Surrogate-model predictions

F-43m BeSe(111)A on Fm-3m ZrO2(111); estimated r²SCAN+rVV10; W_sep 1.7 J/m2
CuAlS2(110) on a BiO2(100) substrate; estimated r²SCAN+rVV10; W_sep 0.9 J/m2
P63/mmc PtSn(10-10) on Fm-3m Pt(110); estimated r²SCAN+rVV10; W_sep 3.6 J/m2
ZnSe(100) on an AuBr(001) substrate; estimated r²SCAN+rVV10; W_sep 0.3 J/m2
Zr2Se(100) on an Au(110) substrate; estimated r²SCAN+rVV10; W_sep 2.2 J/m2
Ni(110) on a Zn(0001) substrate; estimated r²SCAN+rVV10; W_sep 3.6 J/m2
Co2FeAl(110) on a Bi2Al4O9(010) substrate; estimated r²SCAN+rVV10 (remark: this method failed a lab check: work of separation); W_sep 0.5 J/m2
hexagonal La(0001) on a WS2(0001) substrate; estimated r²SCAN+rVV10 (remark: this method failed a lab check: work of separation); W_sep 1.2 J/m2
PbSb2O6(10-12) on a cubic ZnS(100) substrate; estimated r²SCAN+rVV10; W_sep 1.6 J/m2
ScPd3(110) on a HfSi(001) substrate; estimated r²SCAN+rVV10; W_sep 3.5 J/m2
NdAlO3(10-14) on a CaF2(110) substrate; estimated r²SCAN+rVV10; W_sep 1.3 J/m2
BaCO3(001) on a SiC(111)B [F-43m] substrate; estimated r²SCAN+rVV10; W_sep 1.4 J/m2
Bi4Se3(0001) on a Cr(100) substrate; estimated r²SCAN+rVV10; W_sep 2.2 J/m2
PrB6(111) on an YB12(111) substrate; estimated r²SCAN+rVV10; W_sep 3.1 J/m2
YGa2(0001) on a SrCu2O2(100) substrate; estimated r²SCAN+rVV10 (remark: this method failed a lab check: work of separation); W_sep 2.1 J/m2
R-3m KNdTe2(10-11) on P42/nmc ZrO2(100); estimated r²SCAN+rVV10; W_sep 0.7 J/m2